Compound, Method, Remark, Tensile modulus [GPa]
Zn14.4In11.6Sn7.6Si6.4O59.9 glass, ML-r²SCAN+rVV10, a learned potential made the glass, 100